## BaNi(AsO4)2 in P-3, at 300 K
ML-r2SCAN+U results
lattice thermal conductivity κ_pure of isotopically pure material: 4 W/m·K

## BaCa2Ga2As4 in Cm, No. 8, 300 K
ML-r²SCAN results
lattice thermal conductivity κ_pure of isotopically pure material: 1.8 W/m·K

## aluminum titanate (Al2TiO5) in Cmc2_1, No. 36, 300 K
ML-r²SCAN results
lattice thermal conductivity κ_pure of isotopically pure material: 10 W/m·K

## Ca7NbSi2N9 in P2_1/m, No. 11, temperature: 300
ML-r²SCAN results
mean κ_lat at 300 K with no phonon–isotope scattering (r2SCAN phonon BTE): 2.4 W/m·K